{"compound": "H₃O₂Rb", "space_group": "P4̄m2", "method": "ML-r2SCAN", "hole mass (in the ab plane) [m_e]": 12}
{"compound": "La6CO2N3", "space_group": "C2/m", "method": "ML-r2SCAN", "Young's modulus [GPa]": 172}
{"compound": "Ag₂RuY₃", "space_group": "P422", "method": "ML-r2SCAN", "volume [Å³ per atom]": 22}
{"compound": "USbSe", "space_group": "P4/nmm", "method": "ML-r2SCAN", "volume [Å³ per atom]": 26}
{"compound": "Al₃BiTe₆", "space_group": "P2₁/c", "method": "ML-r2SCAN+rVV10", "volume [Å³ per atom]": 34}
{"compound": "Fe5Ir9Rh2", "space_group": "P4/mmm", "method": "ML-r2SCAN", "spin polarisation of current [%]": 2}
{"compound": "CN₂Ta₆", "space_group": "P312", "method": "ML-r2SCAN", "Poisson ratio": 0.28}
{"compound": "AlBiSe₃", "space_group": "Pnma", "method": "ML-r2SCAN shifted to the HSE06 gap+SOC", "refractive index at long wavelengths": 3.2}